Surrogate-model predictions

Crystal  System  Method  Remark  Result
rhombohedral LaAlO3  nearest-neighbour pair of Li at an interstitial site and a single In atom replacing La  ML-HSE06  -  neutral-state association energy 0.29 eV
4H-SiC  C on Si's site next to Sb on C's site  ML-predicted HSE06  shallow levels aren't counted  transition level below conduction band (0/-1) 0.01 eV